| crystal | theory | remark | result |
|---|---|---|---|
| interface of Hg0.3125Zn0.6875Se0.5625Te0.4375 with In0.875Ga0.125P, strained to InP (110) | ML-HSE06 with spin–orbit coupling | this method failed a lab check | conduction band step from Hg0.3125Zn0.6875Se0.5625Te0.4375 to In0.875Ga0.125P -0.01 eV |
| interface of GaAs with GaAs0.6875P0.3125, strained to Ge (110) | ML-HSE06 with spin–orbit coupling | this method failed a lab check | conduction band step from GaAs to GaAs0.6875P0.3125 0.10 eV |
| interface of In0.375Ga0.625As0.8125P0.1875 with GaSb, strained to In0.375Al0.625As (001) | ML-HSE06 with spin–orbit coupling | this method failed a lab check | conduction band step from In0.375Ga0.625As0.8125P0.1875 to GaSb 0.68 eV |
| AlP0.3125Sb0.6875/GaSb on InP(001) | ML-HSE06 with spin–orbit coupling | this method failed a lab check | conduction band step from AlP0.3125Sb0.6875 to GaSb 0.16 eV |
| ZnS0.25Se0.75/GaAs0.5Sb0.5 on InP(001) | ML-HSE06 with spin–orbit coupling | this method failed a lab check | conduction band step from ZnS0.25Se0.75 to GaAs0.5Sb0.5 -0.04 eV |
| interface of In0.625Ga0.375As with Hg0.125Cd0.875Te, strained to InP (001) | ML-HSE06 with spin–orbit coupling | this method failed a lab check | conduction band step from In0.625Ga0.375As to Hg0.125Cd0.875Te 0.64 eV |
| interface of In0.4375Al0.375Ga0.1875As with In0.875Ga0.125As0.8125Sb0.1875, strained to AlSb (110) | ML-HSE06 with spin–orbit coupling | this method failed a lab check | conduction band step from In0.4375Al0.375Ga0.1875As to In0.875Ga0.125As0.8125Sb0.1875 -0.21 eV |
| In0.1875Ga0.8125As/Hg0.125Zn0.875Se on GaAs(001) | ML-HSE06 with spin–orbit coupling | this method failed a lab check | conduction band step from In0.1875Ga0.8125As to Hg0.125Zn0.875Se 0.05 eV |